Wherever a method is named below, the value is a machine-learned estimate of what it would give, not a calculation or measurement. Some random noise has been added.

ML-estimated DFT-r2SCAN | the alpha-FeSi2/SiGe (001) interface with the Li_i defect (remark: an idealized interface) | solute segregation energy (energy with the dopant at its preferred interface site less that with it in the semiconductor) | about -1.05 eV
Method: ML-estimated DFT-r2SCAN; property: minimum segregation energy (interface minus semiconductor interior, at the most favourable site); structure: an interstitial oxygen atom in the interfacial region of Pt2Ge/silicon (111) (remark: an idealized interface); value: about -0.37 eV.
Turning to indium on germanium (001) with substitutional nitrogen at the interface (remark: an idealized interface), the ML-estimated DFT-r2SCAN interfacial dopant segregation energy amounts to about -1.8 eV.
The short answer is that the ML-estimated DFT-r2SCAN dopant segregation energy for substitutional tin where Sr5Ge3 meets germanium (110) (remark: an idealized interface) is about -0.7 eV.
The ML-estimated DFT-r2SCAN data give the interfacial segregation energy for a single zinc atom replacing Si at the interface between Sc2Pt (relaxed from COD 2106085) and silicon (111) (remark: an idealized interface) as -1.3 eV.
